* Y₇MgZr₈C₁₆ (P1̄, triclinic): ML-r2SCAN bulk modulus K 155 GPa
* LiBa2TcN4 (P21/m): ML-r2SCAN bulk modulus K 67 GPa